Formula, Space group, Theory, Electron effective mass [m_e]
BaYNiO4, C2/m, ML-r²SCAN+U, 2.41
Nd4V5Si4O22, P-1, ML-r²SCAN+U, 3.8
Sc3BSe6, I-43m, ML-r²SCAN+rVV10, 0.78
perovskite LaTmO3, -, ML-r2SCAN meta-GGA, 4.7
Ga(SeH)Se, Cc, ML-r2SCAN meta-GGA, 0.31
Ra2Fe3O3Se2, Pbam, ML-r2SCAN meta-GGA, 8.2
NiN3O3, Pnma, ML-r2SCAN meta-GGA, 10.9
SrYZr3TlCl12, P-31c, ML-r²SCAN+rVV10, 8.0
C3H6LiO7P, P-1, ML-r2SCAN meta-GGA, 8.5
Ca2SeF2, I4/mmm, ML-r2SCAN meta-GGA, 1.09
B4As3S4, P312, ML-r²SCAN+rVV10, 0.65
Ca2MgTi2O7, P-42_1m, ML-r2SCAN meta-GGA, 1.58